Rough figures, taken from calculations and perturbed at random

{"formula": "h-BN", "case": "C on N's site next to a vacancy of N", "xc": "approximate HSE06", "remark": "C_N–v_N(+2) has rearranged away from the named sites", "binding energy (positive if they attract) (C_N(+1) + v_N(+1) → C_N–v_N(+2)) [eV]": 0.45}
{"formula": "monoclinic HfO2", "sg": "P21/c", "case": "1NN complex of In substituting for Hf with C substituting for O", "xc": "approximate HSE06", "remark": "the host may rearrange around C_O–In_Hf(+5); the host may rearrange around C_O(+6); C_O(+6) may not be converged", "energy lowering upon pairing, C_O(+6) + In_Hf(-1) → C_O–In_Hf(+5) [eV]": 1.87}
{"formula": "zinc-blende SiGe", "sg": "F-43m", "case": "C_Si substitutional defect in the first coordination shell of the Si vacancy, an ordered alloy", "xc": "approximate HSE06", "remark": "C_Si–v_Si(0) can rearrange into a lower defect; C_Si–v_Si can rearrange into a lower defect; C_Si(0) can rearrange into a lower defect", "complex binding energy for total charge 0 [eV]": 0.48}
{"formula": "silicon", "case": "Au on the Si sublattice and interstitial O on neighbouring sites", "xc": "approximate HSE06", "reaction energy gain for Au_Si(+1) + O_i(0) → Au_Si–O_i(+1) [eV]": 0.67}
{"formula": "3C-GaP", "case": "Ga monovacancy as a nearest neighbour of a single N atom replacing P", "xc": "approximate HSE06", "remark": "N_P–v_Ga can rearrange into a lower defect; v_Ga can rearrange into a lower defect", "defect-pair binding energy for N_P(0) + v_Ga(-1) → N_P–v_Ga(-1) [eV]": 0.02}
{"formula": "α-Al2O3", "sg": "R-3c", "case": "C at an Al site paired with a missing O atom", "xc": "approximate HSE06", "remark": "C_Al–v_O(-4) can rearrange into a lower defect; C_Al–v_O(-4) may not be converged; C_Al–v_O can rearrange into a lower defect; the host may rearrange around C_Al–v_O(-4); the host may rearrange around C_Al(-3)", "binding energy (attraction positive) for C_Al(-3) + v_O(-1) → C_Al–v_O(-4) [eV]": 2.24}
{"formula": "3C-SiC", "case": "H atom at an interstitial site beside a H atom at an interstitial site", "xc": "approximate HSE06", "binding energy in the neutral charge state [eV]": 2.48}
{"formula": "zinc-blende CdTe", "case": "Cl_Te-Na_Cd complex", "xc": "approximate HSE06", "E_B (neutral) [eV]": 2.53}
{"formula": "bixbyite In2O3", "case": "C_O-Hf_In complex", "xc": "approximate HSE06", "binding energy (positive if they attract) (C_O(+2) + Hf_In(+1) + 3 e⁻ → C_O–Hf_In(0)) [eV]": 0.09}
{"formula": "zircon-type ZrSiO4", "case": "Al on Si's site next to N on O's site", "xc": "approximate HSE06", "neutral complex dissociation energy [eV]": 1.16}
{"formula": "rock-salt MgO", "case": "V_Mg-V_Mg pair", "xc": "approximate HSE06", "remark": "v_Mg–v_Mg(-4) may not be converged", "fixed-charge binding energy for v_Mg(-2) + v_Mg(-2) → v_Mg–v_Mg(-4) [eV]": -2.07}
{"formula": "β-Si3N4", "case": "1NN complex of Mg substituting for Si with the N vacancy", "xc": "approximate HSE06", "binding energy (positive if they attract) (between neutral defects) [eV]": 4.97}
{"formula": "2H-WS2", "sg": "P63/mmc", "case": "Re at a site normally held by W and a vacant S site side by side", "xc": "approximate HSE06", "remark": "the donor level of Re_W is probably too deep", "association energy for Re_W(+1) + v_S(0) → Re_W–v_S(+1) [eV]": 0.29}
{"formula": "rutile GeO2", "case": "arsenic replacing a germanium atom paired with arsenic at a germanium site", "xc": "approximate HSE06", "binding energy with the Fermi level at the conduction band's bottom [eV]": 0.29}
{"formula": "monoclinic ZrO2", "sg": "P21/c", "case": "Al-on-Zr substitution adjacent to Ga on the Zr sublattice", "xc": "approximate HSE06", "binding energy (positive if they attract) (between neutral defects) [eV]": 2.11}
{"formula": "CaF2", "sg": "Fm-3m", "case": "Na in place of one Ca atom next to a F vacancy", "xc": "approximate HSE06", "energy lowering upon pairing, Na_Ca(-1) + v_F(-1) → Na_Ca–v_F(-2) [eV]": -0.63}